Neural-network predictions for known or invented materials (not calculations).

compound; symmetry; system; theory; remark; result
La3CuSnSe7; P63; substitutional magnesium on the lanthanum site, at the defect's most favorable μ limit; ML-r2SCAN+rVV10 with HSE06 band edges; further charges may be stable; formation energy with the Fermi level at midgap 0.97 eV
HfTiO4; P-1; titanium-on-hafnium antisite defect, at the defect's most favorable μ limit; ML-r2SCAN with HSE06 band edges; further charges may be stable; formation energy with the Fermi level at midgap 0.63 eV
Nb2Mo3O14; Pmn21; substitutional phosphorus on the oxygen site, at the defect's most favorable μ limit; ML-r2SCAN with HSE06 band edges; further charges may be stable; formation energy with the Fermi level at midgap 2.02 eV
PbZr(BO3)2; R-3c; substitutional bismuth on the oxygen site, at the defect's most favorable μ limit; ML-r2SCAN with HSE06 band edges; further charges may be stable; formation energy with the Fermi level at midgap 3.91 eV
V4Zn3Sb6O22; P21/c; zinc self-interstitial, at the defect's most favorable μ limit; ML-r2SCAN+rVV10 with HSE06 band edges; further charges may be stable; formation energy with the Fermi level at midgap 1.43 eV
stannite Cu2BeSnS4; -; substitutional aluminum on the tin site, at the defect's most favorable μ limit; ML-r2SCAN with HSE06 band edges; further charges may be stable; formation energy with the Fermi level at midgap 0.30 eV
Mg2GeS3; P-3m1; F on S's site, in the growth that favours it most; ML-r2SCAN+rVV10 with HSE06 band edges; further charges may be stable; formation energy with the Fermi level at midgap 1.16 eV
HoY3O6; Pbam; Ho on Y's site, in the growth that favours it most; ML-r2SCAN with HSE06 band edges; further charges may be stable; formation energy with the Fermi level at midgap -0.01 eV
MgHgSi2P4; I-4; Cd on Si's site, in the growth that favours it most; ML-r2SCAN with HSE06 band edges; further charges may be stable; formation energy with the Fermi level at midgap 1.88 eV
Fr20AtI3O24; P-3m1; substitutional titanium on the astatine site, at the defect's most favorable μ limit; ML-r2SCAN with HSE06 band edges; further charges may be stable; formation energy with the Fermi level at midgap 1.53 eV
ZnAlTaO5; Cc; interstitial hydrogen, at the defect's most favorable μ limit; ML-r2SCAN with HSE06 band edges; further charges may be stable; formation energy with the Fermi level at midgap 0.26 eV
SrPbSeIF; P4/nmm; interstitial C; an ML model of the study of a defect (r2SCAN, against HSE06's band edges); further charges may be stable; formation energy of the defect with the Fermi level at mid-gap, under growth conditions that favour it 4.66 eV
AgMg2InSe4; I-42m; Dy on Ag's site, in the growth that favours it most; ML-r2SCAN+rVV10 with HSE06 band edges; further charges may be stable; formation energy with the Fermi level at midgap 1.82 eV
pyrochlore In2Si2O7; -; interstitial hydrogen; an ML model of the study of a defect (r2SCAN, against HSE06's band edges); further charges may be stable; formation energy of the defect with the Fermi level at mid-gap, under growth conditions that favour it 0.65 eV
Sr2ScInSe5; Cmc21; selenium vacancy defect, at the defect's most favorable μ limit; ML-r2SCAN+rVV10 with HSE06 band edges; further charges may be stable; formation energy with the Fermi level at midgap 1.39 eV
PbSe; Fm-3m; interstitial chlorine; an ML model of the study of a defect (r2SCAN+rVV10, against HSE06's band edges); further charges may be stable; formation energy of the defect with the Fermi level at mid-gap, under growth conditions that favour it 1.79 eV
ZnInAsSe; R3m; interstitial copper; an ML model of the study of a defect (r2SCAN+rVV10, against HSE06's band edges); further charges may be stable; formation energy of the defect with the Fermi level at mid-gap, under growth conditions that favour it 0.97 eV
WS2; P63/mmc; substitutional tantalum on the tungsten site, at the defect's most favorable μ limit; ML-r2SCAN+rVV10 with HSE06 band edges; further charges may be stable; formation energy with the Fermi level at midgap -0.60 eV
AlPaBr8; I-4; F on Br's site; an ML model of the study of a defect (r2SCAN+rVV10, against HSE06's band edges); further charges may be stable; formation energy of the defect with the Fermi level at mid-gap, under growth conditions that favour it 0.61 eV
BaMg3(CO3)4; R32; substitutional nickel on the magnesium site, at the defect's most favorable μ limit; ML-r2SCAN with HSE06 band edges; further charges may be stable; formation energy with the Fermi level at midgap 0.25 eV
Ba5SrS6; C2/m; sulfur vacancy defect, at the defect's most favorable μ limit; ML-r2SCAN+rVV10 with HSE06 band edges; further charges may be stable; formation energy with the Fermi level at midgap -1.21 eV
Ca3Y2Sb4; Pnma; interstitial Sb, in the growth that favours it most; ML-r2SCAN with HSE06 band edges; further charges may be stable; formation energy with the Fermi level at midgap 1.84 eV
AgMgInSe3; C2221; silver vacancy defect, at the defect's most favorable μ limit; ML-r2SCAN with HSE06 band edges; further charges may be stable; formation energy with the Fermi level at midgap 0.48 eV
ZnBe3Se4; P-43m; substitutional silicon on the beryllium site, at the defect's most favorable μ limit; ML-r2SCAN with HSE06 band edges; further charges may be stable; formation energy with the Fermi level at midgap 1.82 eV